Estimates from a network trained on simulations for materials that may not exist.

[ML-DFT-r2SCAN] tetragonal La5 Pd2 Sb1 [I4/mcm]: permittivity at 633 nm (ε2) = 12.8
[ML-DFT-r2SCAN] Ca2Ag4Zn3Sn [P-4m2]: permittivity at 633 nm (ε2) = 11.3
[ML-DFT-r2SCAN] Zn2Ga9Al [P4/mmm]: permittivity at 633 nm (ε2) = 21.4
[ML-DFT-r2SCAN] tetragonal Al2 Eu9 Si18 [P4/m]: permittivity at 633 nm (ε2) = 17.8
[ML-DFT-r2SCAN] cubic F6 Nb3 O6 Si1 [Im-3m]: permittivity at 633 nm (ε2) = 0.1
[ML-DFT-r2SCAN] hexagonal Ge6 Mn6 Sr1 [P6/mmm]: permittivity at 633 nm (ε2) = 21.6
[ML-DFT-r2SCAN] Ni4AgIn [F-43m]: permittivity at 633 nm (ε2) = 16.1
[ML-DFT-r2SCAN] cubic Al2 C1 Se1 Ta3 [Fd-3m]: permittivity at 633 nm (ε2) = 20.7
[ML-DFT-r2SCAN] rhombohedral Ga1 La3 Ni8 [R3m]: permittivity at 633 nm (ε2) = 24.2
[ML-DFT-r2SCAN] rhombohedral C8 Cr1 Ti15 [R3m]: permittivity at 633 nm (ε2) = 16.5
[ML-DFT-r2SCAN] hexagonal Os3 W1 Y1 Zr1 [P6_3mc]: permittivity at 633 nm (ε2) = 30.8
[ML-DFT-r2SCAN] trigonal Ga3 Pd1 Sc4 [P3_121]: permittivity at 633 nm (ε2) = 17.9
[ML-r2SCAN+rVV10] monoclinic In2 Ta3 Te6 [P2]: permittivity at 633 nm (ε2) = 11.2
[ML-DFT-r2SCAN] tetragonal Ge6 In1 Zn4 [I-42m]: permittivity at 633 nm (ε2) = 27.1
[ML-DFT-r2SCAN] monoclinic Ag3 Sc2 Se6 Sn1 [C2/m]: permittivity at 633 nm (ε2) = 4.9
[ML-DFT-r2SCAN] orthorhombic Al1 Ru1 Ti12 Zn10 [Immm]: permittivity at 633 nm (ε2) = 24.2